ML-r2SCAN and HSE06 predicts that Ba2GdRbO6 [R-3, No. 148] has a strongest infrared line's intensity of 1715 km/mol.
ML-r2SCAN+U shifted to the HSE06 gap gives FeP3O9 [P-1, No. 2] a refractive index at 589 nm (along c) of 1.68.
ML-DFT-r2SCAN gives HgZn(SbO4)(OH) [I23, No. 197] a longitudinal sound speed of 4.66 km/s.
ML-r2SCAN+rVV10 shifted to the HSE06 gap gives K2S2 [P63/mmc, No. 194] an efficiency of an ideal solar cell 0.5 μm thick by direct absorption of 3.1 %.
ML-DFT-HSE06 gives Ba3FeUO7 [Cmcm, No. 63] a predicted least direct gap of 2.39 eV.
ML-DFT-r2SCAN predicts that Mg2PdTl [P4/mmm, No. 123] has a volume of 19.6 Å³ per atom.
ML-HSE06+SOC gives In0.875Ga0.125As/Al0.875Ga0.125As0.1875Sb0.8125 on In0.875Al0.125As(001) a predicted second layer's gap of 1.42 eV.
ML-DFT-r2SCAN gives Sr2Ir5Ge4 [Fmmm, No. 69] a density of 11.2 g/cm³.